Neural-network predictions for real and hypothetical materials (not calculations).

InSb/InAs0.625P0.375 on In0.75Al0.25P(001) | ML-HSE06 with spin–orbit coupling (remark: this method failed a lab check) | conduction-band edge of InAs0.625P0.375 above that of InSb -0.23 eV